These calculated values have been blurred a little, so none is exact

4H-SiC, complex of C substituting for Si and substitutional As on the Si site at nearest-neighbour separation | approximate HSE06 (remark: at or just beyond a band edge in HSE06) | charge transition level (+1/-1) below the conduction band minimum: 0.09 eV
monoclinic ZrO2, F on O's site next to interstitial F | approximate HSE06 (remark: F_O–F_i can rearrange into a lower defect; F_i can rearrange into a lower defect) | binding energy at E_F = mid-gap: 0.76 eV